# Learned estimates of DFT results for possibly hypothetical materials

With ML-r2SCAN, we obtain for Ca2BN2F [#38] a mh* of 1.25 m₀.

Calculations on a Ba0.5Ca0.5Hf0.25Sn0.75O3/SrSnO3 heterostructure (substrate: LaScO3(001)) with an ML model of a dielectric-dependent hybrid + SOC (remark: this method failed a lab check) yield a conduction-band edge of SrSnO3 above that of Ba0.5Ca0.5Hf0.25Sn0.75O3 of -0.79 eV.

Calculations on BiRhO3 [Pnma] with ML-PBEsol+U yield a high-frequency dielectric constant of 13.8.

With ML-r²SCAN+rVV10, we obtain for the Cu(111)/Pt2Si(101) interface (remark: this method failed a lab check) a W_sep of 2.87 J m⁻².